| Compound | Symmetry | Theory | Effective hole mass [m_0] |
|---|---|---|---|
| Ge2SnTe3 | Immm, No. 71 | ML-r²SCAN+rVV10 | 0.12 |